| Compound | Theory | Remark | E-modulus [GPa] |
|---|---|---|---|
| a-Al0.49Hf0.35Ti0.16O1.75 | ML-r2SCAN+rVV10 | a learned potential made the glass | 150 |
| a-Se0.5Sb0.31Ga0.19 | ML-r2SCAN+rVV10 | a learned potential made the glass | 27.8 |